Machine-learning estimates, not calculations

estimated r2SCAN+rVV10 predicts that P-3m1 Co2AlSi2(11-20) on Fm-3m SrF2(110) (remark: this method failed a lab check: work of separation) has a work of separation per unit area of 0.56 J/m2.
estimated r2SCAN+rVV10 gives cubic HoN (100) with a hexagonal NaO (10-10) overlayer a work of separation per unit area of 1.12 J/m2.
estimated r2SCAN+rVV10 gives cubic RbI (100) with a hexagonal YSi2 (10-11) overlayer (remark: this method failed a lab check: work of separation) a work of separation per unit area of 0.38 J/m2.
estimated r2SCAN+rVV10 predicts that cubic GaN (110) with a trigonal PtSe2 (0001) overlayer (remark: this method failed a lab check: work of separation) has a work of separation per unit area of 0.54 J/m2.
estimated r2SCAN+rVV10 predicts that tetragonal SrGa4 (112) with a cubic SrHg (100) overlayer has a work of separation per unit area of 1.31 J/m2.
estimated r2SCAN+rVV10 gives Fm-3m K2Pt(110) on I-43d Th3P4(110) a work of separation per unit area of 1.33 J/m2.
estimated r2SCAN+rVV10 gives tetragonal KAgO (101) with a hexagonal Cd (10-10) overlayer (remark: this method failed a lab check: work of separation) a work of separation per unit area of 0.63 J/m2.
estimated r2SCAN+rVV10 gives hexagonal NiAs (10-11) with an orthorhombic YGe3 (001) overlayer a work of separation per unit area of 2.11 J/m2.
estimated r2SCAN+rVV10 predicts that orthorhombic FeAs2 (010) with a tetragonal Ba4Sb2O (101) overlayer has a work of separation per unit area of 0.89 J/m2.
estimated r2SCAN+rVV10 gives FeB-structured TiSi (001) covered by Sc (0001) (remark: this method has passed no lab check, and failed one on pairs that react) an interface separation energy of 3.04 J/m2.
estimated r2SCAN+rVV10 predicts that cubic Co2FeAl (100) with a hexagonal NiSb (10-11) overlayer has a work of separation per unit area of 3.68 J/m2.
estimated r2SCAN+rVV10 predicts that Pm-3m YPd3(110) on P63/mmc Tb(10-10) has a work of separation per unit area of 3.63 J/m2.